Machine-learning estimates, not calculations

| Compound | Functional | Ideal work of separation [J/m^2] |
|---|---|---|
| orthorhombic CaZrO3(001)/double perovskite Ca3WO6(10-1) | surrogate r2SCAN+rVV10 | 2.4 |
| AlB2-type YSi2(11-20)/L21 Co2FeAl(111) | surrogate r2SCAN+rVV10 | 4.3 |